Approximate values: calculated results with some random noise added.

Approximate DFT (r2SCAN) puts the diffusion activation energy for diffusion of the Zn$_{\mathrm{Ti}}$-V$_{\mathrm{Ti}}$ complex in hcp Ti (P6$_{3}$/mmc) at about 2.98 eV.
The approximate DFT (r2SCAN) functional places the lowest energy found at a separation of 4.98 Å relative to the nearest-neighbor pair (charge state -1) for a pair made of an O-site vacancy and an In-site vacancy (V$_{\mathrm{O}}$–V$_{\mathrm{In}}$) in bixbyite In$_{2}$O$_{3}$ at about 1.13 eV.
We report the approximate hybrid DFT (HSE06) association energy (> 0 is attractive) for Fermi energy at the conduction band edge for Bi on Si's site next to Se on Si's site in diamond cubic Si (Fd-3m) as about 0.9 eV.
The value we adopt for the approximate hybrid DFT (HSE06) metastable E$_{CBM}$ - E(+1/0) of a pair made of an O interstitial and a substitutional Hf impurity at the In site (O$_{\mathrm{i}}$–Hf$_{\mathrm{In}}$) in monoclinic Ga1 In1 O4 Zn1 (P2/m, alloy in an ordered configuration) is about 0.7 eV.
The approximate HSE06 + SOC functional places the valence band discontinuity ΔE$_{v}$ (positive if higher in Cd$_{0.8125}$Mg$_{0.1875}$S$_{0.75}$Se$_{0.25}$) for Cd0.8125Mg0.1875S0.75Se0.25/Hg0.6875Cd0.3125S on InP(001) at about -0.4 eV.
Approximate DFT (r2SCAN) migration barrier ΔE$_{m}$ in all three dimensions (upper limit) for diffusion of the N$_{\mathrm{O}}$-V$_{\mathrm{O}}$ complex in zircon-type HfSiO$_{4}$ (I4$_{1}$/amd, singly positive) (remark: In r2SCAN a form with the empty site further from the guest, or the host further rearranged, lies up to 0.4 eV below the lowest compact form): 2.5 eV.
Result for Ga on Si's site next to P on Ge's site in zinc-blende SiGe (F-43m, an ordered alloy), approximate hybrid DFT (HSE06) level, association energy (> 0 is attractive) for neutral defects: about 1.87 eV.
The approximate DFT (r2SCAN) functional places the 3D migration energy barrier E$_{m}$ for diffusion of interstitial He in As1 Ga1 (net charge 0) at 0.89 eV.
If you need the association energy (> 0 is attractive) for neutral defects for a pair made of a substitutional Si impurity at the Hf site and a substitutional Al impurity at the Zr site (Si$_{\mathrm{Hf}}$–Al$_{\mathrm{Zr}}$) in monoclinic Hf1 O4 Zr1 (Pc, alloy in an ordered configuration), approximate hybrid DFT (HSE06) gives 0.15 eV.
For Hf on Ge's site next to Hf on Ge's site in α-quartz GeO2 (P3121), approximate DFT (r2SCAN) gives the association energy (> 0 is attractive) for Hf$_{\mathrm{Ge}}^{0}$ + Hf$_{\mathrm{Ge}}^{0}$ -> (Hf$_{\mathrm{Ge}}$-Hf$_{\mathrm{Ge}}$)$^{0}$ as about -0.4 eV.
Applied to Br migration by the interstitial mechanism in YOF (R-3m, rhombohedral, charge -1) (remark: In r2SCAN a form with the displaced host atom further from the guest, or the host further rearranged, lies up to 0.3 eV below the lowest compact form), approximate DFT (r2SCAN) gives the migration barrier ΔE$_{m}$ in all three dimensions (upper limit) as 2.7 eV.
As for a pair made of a substitutional O impurity at the C site and antisite C on the Si sublattice (O$_{\mathrm{C}}$–C$_{\mathrm{Si}}$) in 4H-SiC, the association energy (> 0 is attractive) for neutral defects with approximate hybrid DFT (HSE06) comes out at 1.7 eV.
Next is the Zn(10-10)/monolayer α-In$_{2}$Se$_{3}$ (octahedral In down) junction, where approximate r2SCAN+rVV10 puts the work per unit area to rigidly separate the interface at about 0.72 J/m².
Approximate r2SCAN with HSE06 band edges Φ$_{Bp}$ for PdSi on Si(001), with segregated P (remark: this method failed its lab check): about 0.8 eV.
System: Zn$_{0.625}$Mg$_{0.375}$S$_{0.125}$Te$_{0.875}$/Zn$_{0.0625}$Mg$_{0.9375}$S$_{0.4375}$Te$_{0.5625}$ (substrate: ZnTe(001)); functional: approximate HSE06 + SOC; valence band discontinuity ΔE$_{v}$ (positive if higher in Zn$_{0.625}$Mg$_{0.375}$S$_{0.125}$Te$_{0.875}$): about 0.56 eV.
